Predictions of a model fitted to DFT for materials that may not exist (not simulated directly).

BL SrSe3 was studied in ML-r2SCAN+rVV10 (remark: this method failed a lab check), where its work of adhesion equals 0.334 J/m^2.
Within ML-r2SCAN, TiV6Ga in Amm2, #38 is found to have a ħω_p of 2.39 eV.
Within ML-r2SCAN+rVV10 with HSE06 band edges, the Sr3Ti2O7(001) (I4/mmm)/MgAs4(100) (P41212) heterojunction, fit 2 is found to have an Ev(film) - Ev(substrate) of -1.86 eV.
a-SiO2/(Ca,Ra)Ox/a-HfO2 (Ca:Ra = 50:50 in the interlayer) was studied in ML-r2SCAN (remark: a learned potential made the glass; this method failed a lab check; the HfO2 is largely crystalline), where its threshold voltage shift ΔVth equals -1.051 V.
Within ML-r2SCAN, Ag2FBr6 in P21/c, #14 is found to have an estimated band-gap energy of 0.00 eV.
AgAlTeSe in Cc, #9 was studied in ML-r2SCAN+rVV10, quasi-harmonic to first order, where its αV/3 at 300 K (r2SCAN) equals 6.0 ppm/°C.
The dilute B_C defect in C (carbon) in P63/mmc, #194 was studied in ML-r2SCAN+rVV10, where its E_sol relative to the pure solute element equals 1.04 eV.
O on S's site in Y2S3 in Fddd was studied in ML-DD-RSH-CAM (remark: further charges may be stable), where its acceptor level (0/1-) above Ev equals 3.53 eV.